Estimated by a model fitted to DFT

With estimated r²SCAN+rVV10, we obtain for the interface between Cd(0001) and TaN-terminated ε-TaN-structured TaN(11−21) (remark: this method has passed no lab check, and failed one on pairs that react) a work of interfacial separation per unit area of 1.71 J m-2.
Calculations on P63/mmc Zr(10-10) on P2/c ScTaO4(110) with estimated r²SCAN+rVV10 (remark: this method failed a lab check: work of separation) yield an interface separation energy of 2.65 J m-2.
With estimated r²SCAN+rVV10, we obtain for Pm-3m TiTc(100) on P6/mmm YB2(11-20) an interface separation energy of 4.35 J m-2.
Calculations on Cmce Ga(111) on Fm-3m RbI(110) with estimated r²SCAN+rVV10 (remark: this method failed a lab check: work of separation) yield an interface separation energy of 0.37 J m-2.
Calculations on Fd-3m LiZn(110) on P6222 NbGe2(10-10) with estimated r²SCAN+rVV10 yield an interface separation energy of 2.09 J m-2.
Calculations on Pm-3m LaCd(100) on R-3m Ba3P2O8(0001) with estimated r²SCAN+rVV10 (remark: this method failed a lab check: work of separation) yield an interface separation energy of 0.54 J m-2.
Calculations on Au(111) on Na2O(111) (antifluorite structure) with estimated r²SCAN+rVV10 (remark: this method failed a lab check: a work of adhesion's change between two substrates) yield a work of interfacial separation per unit area of 0.69 J m-2.
With estimated r²SCAN+rVV10, we obtain for Cmcm YGe3(010) on R3m BaTiO3(11-20) (remark: this method failed a lab check: work of separation) an interface separation energy of 1.61 J m-2.
With estimated r²SCAN+rVV10, we obtain for P4/mbm Nb3B2(110) on Pm-3m LaMg(110) an interface separation energy of 3.15 J m-2.
Calculations on Im-3m Ta(110) on Pnma LaInO3(100) with estimated r²SCAN+rVV10 (remark: this method failed a lab check: work of separation) yield an interface separation energy of 3.27 J m-2.
Calculations on Im-3m Nb(110) on Pm-3n Cr3Si(110) with estimated r²SCAN+rVV10 yield an interface separation energy of 5.33 J m-2.
With estimated r²SCAN+rVV10, we obtain for Fm-3m Fe3Al(100) on Pm-3m NbRh3(100) an interface separation energy of 4.28 J m-2.